A fitted model's guesses for possibly hypothetical materials (not first-principles results)

With ML-DFT (r2SCAN), we obtain for Bi₂La₂O₁₂Ti₃ [P2₁/m, #11] a me* of 1.08 m0.